Neural-network predictions for real and hypothetical materials.

| Crystal | Symmetry | Theory | Interband ε$_2$ at 0.75 eV |
|---|---|---|---|
| HfCo$_2$ | C2/m | ML-DFT-r2SCAN | 48.7 |
| BaSr2CaPt | P4/mmm | ML-DFT-r2SCAN | 29.1 |
| La$_2$PtAu$_3$Ga$_4$ | P-4m2 | ML-DFT-r2SCAN | 45.6 |
| PtSnS3 | P21/m | ML-r²SCAN+rVV10 | 4.88 |
| La$_3$HfSe$_2$ | P-3m1 | ML-r²SCAN+rVV10 | 37.3 |
| Y$_5$NiS$_4$ | C2/m | ML-DFT-r2SCAN | 36.2 |
| TaGa$_6$Cu | P4/mmm | ML-DFT-r2SCAN | 46.4 |
| HfTa$_2$Cu$_7$Pd$_{10}$ | Immm | ML-DFT-r2SCAN | 39.5 |
| Ca$_2$Sc$_5$P$_3$C$_2$ | I4/mmm | ML-DFT-r2SCAN | 8.9 |
| Y$_4$In$_3$Ge | Pmm2 | ML-DFT-r2SCAN | 25.6 |
| Hf2Ni5C2Sb | R3m | ML-DFT-r2SCAN | 37.8 |
| Sc$_3$Tl$_3$In$_{18}$Pd$_7$ | P4/mmm | ML-DFT-r2SCAN | 66 |